Every entry in this file is a machine-learned estimate of what the listed functional would return, not a calculated or measured result. Some random noise has been added.

With exchange and correlation described by ML-r2SCAN, the segregation energy (best interface site versus semiconductor bulk, negative values favour pile-up) for the Fe interstitial where Zr5Ge3 (Mn5Si3 type) meets Ge(111) (remark: an idealized interface) is about -2.5 eV.
Entry for Sb occupying one Si site at the plane of contact between Au and Si(110) (remark: an idealized interface): ML-r2SCAN segregation energy (dopant energy at the best interface site minus that inside the semiconductor) = -1.3 eV.
ML-r2SCAN bulk-to-interface segregation energy for substitutional Se at the plane of contact between amorphous Al2Ti2O7 and Si(001) (remark: an idealized interface; a learned potential made the glass): -1.0 eV.
The ML-r2SCAN prediction for the bulk-to-interface transfer energy (dopant energy at the best interface site minus that in the semiconductor) of an interface between Ni2Ga3 and Si(110) containing one Ta atom in an interstitial position (remark: an idealized interface) is -1.87 eV.
For reference, the ML-r2SCAN best-site segregation energy for interstitial N placed at the amorphous Ga2O3-on-Si(001) interface (remark: an idealized interface; a learned potential made the glass) is -2.5 eV.
Our ML-r2SCAN estimate of the segregation energy per dopant atom for a single Nb interstitial at an interface site in the Mo3Ge/Si(110) stack (remark: an idealized interface) is -2.3 eV.
Based on ML-r2SCAN, the bulk-to-interface transfer energy (dopant energy at the best interface site minus that in the semiconductor) for the Ta interstitial sitting between the Pt (fcc) film and the Si(001) surface (remark: an idealized interface) is estimated at -2.9 eV.
ML-r2SCAN minimum segregation energy (interface minus semiconductor interior, at the most favourable site) for P at a site normally held by Ge located at the Ge(001)/Ti5Si3 boundary (remark: an idealized interface): about -1.9 eV.
Property: dopant segregation energy; system: the Al-on-Si substitution at an interface site in the V3Ge/Si(110) stack (remark: an idealized interface); ML-r2SCAN value: -1.3 eV.
Our ML-r2SCAN estimate of the segregation energy (minimum dopant energy over interface sites minus its energy within the semiconductor) for one Be atom in place of a host Si atom at the interface between Sb and Si(001) (remark: an idealized interface) is -1.4 eV.
For reference, the ML-r2SCAN segregation energy for the Zr2Si/Ge(001) interface with the Cu_i defect (remark: an idealized interface) is -1.6 eV.
Method: ML-r2SCAN; property: segregation energy per dopant atom; structure: the Au_i defect located at the Ge(110)/ErAs boundary (remark: an idealized interface); value: -2.9 eV.
In the ML-r2SCAN description of the Cr3Si/Si(001) interface with the Co interstitial (remark: an idealized interface), the segregation energy is about -2.9 eV.
Question: For an extra vanadium atom between lattice sites at the interface between YH2 (relaxed from COD 9009050) and Si(001) (remark: an idealized interface), what is the segregation energy (negative when the best interface site is more stable than a site inside the semiconductor) in ML-r2SCAN? Answer: -0.49 eV.
